Surrogate-model predictions

When Pm-3n V3Sn(100) on I-43d Y2C3(110) is calculated with ML-predicted r2SCAN+rVV10, the interfacial work of separation is 2.88 J/m^2.
We ran ML-predicted r2SCAN+rVV10 on the TmIn3(111)/Nb4O5(201) interface and found that its interfacial work of separation is 1.94 J/m^2.
We ran ML-predicted r2SCAN+rVV10 on the LiZn(110)/TaSi2(0001) interface and found that its interfacial work of separation is 2.74 J/m^2.
When P4/nmm HfSiS(001) on P4/nmm NdOCl(001) is calculated with ML-predicted r2SCAN+rVV10 (remark: this method failed a lab check: work of separation), the interfacial work of separation is 0.28 J/m^2.
We ran ML-predicted r2SCAN+rVV10 on the interface between Y(0001) and YB-terminated YB2(11−21) (aluminium diboride type) (remark: this method has passed no lab check, and failed one on pairs that react) and found that its interfacial work of separation is 2.79 J/m^2.
When the ScPt3(100)/FeNi3(100) interface is calculated with ML-predicted r2SCAN+rVV10, the interfacial work of separation is 4.33 J/m^2.
When the interface between Pb(001) and NaF(001) (rock salt type) is calculated with ML-predicted r2SCAN+rVV10 (remark: this method failed a lab check: a work of adhesion's change between two substrates), the interfacial work of separation is 0.23 J/m^2.
We ran ML-predicted r2SCAN+rVV10 on Pnma Cr3C2(001) on Pmc21 AlInN2(100) [wurtzite (11-20)] (remark: this method failed a lab check: work of separation) and found that its interfacial work of separation is 2.95 J/m^2.